The following values are all machine-learning estimates of the named functional's results, rather than calculations or measurements. Some random noise has been added.

Using ML-predicted r2SCAN+rVV10, we find that the interfacial work of separation (both surfaces relaxed, impurity retained by the one that binds it more strongly) for a film of CoAl(110) on WSi-ended W5Si3(110) (W5Si3 structure) with 5.2 atoms of Si per square nanometre at the interface (remark: this method has passed no lab check, and failed one on pairs that react) is 2.89 J/m2.
When an interface between NbO and Si(111) containing S occupying one Si site (remark: an idealized interface) is treated with ML-predicted r2SCAN, the dopant segregation energy (positive if the dopant prefers the semiconductor interior to every interface site) is -3.4 eV.
Within the ML-predicted r2SCAN approximation, the interface segregation energy (referenced to the dopant inside the semiconductor, negative if the best interface site attracts it) for substitutional Al on the Si site at the boundary between Si(111) and a film of Sc5Si3 (remark: an idealized interface) takes the value about -1.0 eV.
Checked the ML-predicted HSE06 binding energy (neutral pair relative to its separate neutral parts, positive if bound) for BAs in which an empty B lattice site has captured interstitial Mo and got 3.5 eV.
With ML-predicted r2SCAN, the bulk-to-interface segregation energy for an interstitial vanadium atom sitting between the TiSi2 film and the SiGe(110) surface (remark: an idealized interface) is -1.6 eV.
ML-predicted r2SCAN+rVV10 puts the relaxed separation work for an overlayer of Nb(110) on PtCoO2(01-12) (delafossite structure) with C at 0.44 monolayer coverage at the buried interface (remark: this method has passed no lab check, and failed one on pairs that react) at 3.16 J/m².
What does ML-predicted HSE06 give for the pair binding strength (energy by which the neutral pair lies below its separate neutral constituents) of interstitial Hf and an interstitial vanadium atom on neighbouring sites in litharge-type SnO? about -0.36 eV.
In this work, the pairing energy (isolated neutral defects minus neutral pair, positive if bound) for WS2 (P63/mmc) with the C_W substitutional defect sitting right next to substitutional Li on the W site at the ML-predicted HSE06 level is about 1.35 eV.
